Properties predicted by machine learning (not first-principles results).

Task: estimate the ML-HSE06 result for a Mg substitutional on Zr in ZrTcO₄ in P2/c (remark: further charges may be stable).
Answer: E(1+/0) - E_VBM 0.43 eV

Q: What does ML-r2SCAN give for Pt₃Y on top of a-SiO₂ (remark: a learned potential made the glass)?
A: The unrelaxed work of separation is 1.16 J m-2.

Task: estimate the ML-r2SCAN+rVV10 result for a film of Pt(111) on CrB(021) (remark: this method failed a lab check).
Answer: ideal work of separation 5.08 J m-2

Q: What does ML-r2SCAN give for Pt₂SiIn₄ in R3̄m?
A: The predicted Eg is 0.00 eV.